Estimated by a model fitted to DFT

alpha-germanium, substitutional Zn atom next to a Cl interstitial defect / estimated HSE06 hybrid DFT / binding energy E_b for Zn_Ge²⁻ + Clᵢ⁺ ⇌ (Zn_Ge-Clᵢ)⁻ (positive means attraction) 1.03 eV
hexagonal germania, F on the O site next to Mn on the Ge site / estimated HSE06 hybrid DFT / binding energy E_b for F_O⁺ + Mn_Ge⁻ ⇌ (F_O-Mn_Ge)⁰ (positive means attraction) 1.77 eV
α-aluminum oxide [R-3c, #167], N on the O site next to Te on the O site / ML-HSE06 hybrid DFT / binding energy E_b for Fermi level in the middle of the gap (positive means attraction) 0.15 eV
rutile SnO2 [P42/mnm], F on O's site next to interstitial Cu / ML-predicted HSE06 hybrid DFT / binding energy E_b for F_O⁺ + Cuᵢ²⁺ ⇌ (F_O-Cuᵢ)³⁺ (positive means attraction) -0.71 eV
wurtzite AlN [P63mc], I on N's site next to interstitial Fe / ML-estimated HSE06 hybrid DFT / binding energy E_b for I_N⁺ + Feᵢ⁰ ⇌ (I_N-Feᵢ)⁺ (positive means attraction) 0.52 eV
2H-tungsten disulphide, K on the W site next to a S vacancy / ML-HSE06 hybrid DFT / binding energy E_b for K_W³⁻ + V_S⁰ ⇌ (K_W-V_S)³⁻ (positive means attraction) 1.02 eV
diamond (carbon), substitutional O atom next to a Li interstitial defect / estimated HSE06 hybrid DFT / binding energy E_b for O_C⁺ + Liᵢ⁺ ⇌ (O_C-Liᵢ)²⁺ (positive means attraction) 0.23 eV
wurtzite zinc(II) oxide [P6₃mc, #186], B on the Zn site next to Si on the Zn site / estimated HSE06 hybrid DFT / binding energy E_b for B_Zn⁺ + Si_Zn²⁺ ⇌ (B_Zn-Si_Zn)³⁺ (positive means attraction) -0.72 eV
romarchite (stannous oxide), As on the O site next to Re on the Sn site / ML-HSE06 hybrid DFT / binding energy E_b for As_O⁻ + Re_Sn²⁺ ⇌ (As_O-Re_Sn)⁺ (positive means attraction) 0.91 eV
cubic boron arsenide [F-43m, #216], As antisite on the B site next to a Na interstitial defect / surrogate HSE06 hybrid DFT / binding energy E_b for As_B⁰ + Naᵢ⁺ + 2 e⁻ ⇌ (As_B-Naᵢ)⁻ (positive means attraction) 0.56 eV
ZB gallium(III) arsenide, Si on the As site next to Te on the As site / surrogate HSE06 hybrid DFT / binding energy E_b for neutral defects (positive means attraction) 1.63 eV
2H-tungsten diselenide [P6₃/mmc, #194], Al on the W site next to S on the Se site / ML-HSE06 hybrid DFT / binding energy E_b for Al_W²⁻ + S_Se⁰ ⇌ (Al_W-S_Se)²⁻ (positive means attraction) 0.13 eV